# Approximate values from a learned model for known or invented materials

At the ML-r2SCAN+rVV10 level, amorphous Ge0.65Te0.35 (remark: a learned potential made the glass) shows a density of 5.43 g/cm³.

According to ML-r²SCAN, amorphous Fe0.8Ta0.07B0.13 (remark: a learned potential made the glass) has a density of 8.51 g/cm³.

At the ML-r2SCAN+rVV10 level, amorphous hafnium scandium oxynitride (Sc/(Hf+Sc) = 0.41, N/(N+O) = 0.5) (remark: a learned potential made the glass) shows a density of 7.71 g/cm³.

According to ML-r2SCAN+rVV10, amorphous Ta0.62Ti0.27Nb0.11O2.365 (remark: a learned potential made the glass) has a density of 6.40 g/cm³.

According to ML-r2SCAN+rVV10, amorphous S42Mg32Ga14Zn12 oxide (remark: a learned potential made the glass) has a density of 3.40 g/cm³.

According to ML-r²SCAN, amorphous W76Ni24 (remark: a learned potential made the glass) has a density of 16.65 g/cm³.

According to ML-r2SCAN+rVV10, amorphous Sn64La20In16 oxide (remark: a learned potential made the glass) has a density of 6.53 g/cm³.

According to ML-r2SCAN+rVV10, amorphous Zn70Sn20Si7Hf3 oxide (remark: a learned potential made the glass) has a density of 5.83 g/cm³.

According to ML-r2SCAN+rVV10, amorphous silicon lanthanum boron oxynitride (La/(Si+La+B) = 0.2, B/(Si+La+B) = 0.09, N/(N+O) = 0.07) (remark: a learned potential made the glass) has a density of 3.27 g/cm³.

At the ML-r2SCAN+rVV10 level, amorphous Ta88Li9B3 oxide (remark: a learned potential made the glass) shows a density of 7.24 g/cm³.

At the ML-r2SCAN+rVV10 level, amorphous Sr65Si30Bi5 oxide (remark: a learned potential made the glass) shows a density of 4.33 g/cm³.

According to ML-r2SCAN+rVV10, amorphous Hf49Si28Mg15Sr8 oxide (remark: a learned potential made the glass) has a density of 6.28 g/cm³.

At the ML-r2SCAN+rVV10 level, amorphous Ti0.24Ge0.22Te0.12Se0.42 (remark: a learned potential made the glass) shows a density of 4.72 g/cm³.

According to ML-r²SCAN, amorphous Si72B20Ba8 (remark: a learned potential made the glass) has a density of 3.87 g/cm³.

At the ML-r2SCAN+rVV10 level, amorphous Zn0.52Ti0.4Te0.08O1.48 (remark: a learned potential made the glass) shows a density of 4.90 g/cm³.

According to ML-r²SCAN, amorphous Fe0.63Si0.27B0.1 (remark: a learned potential made the glass) has a density of 6.54 g/cm³.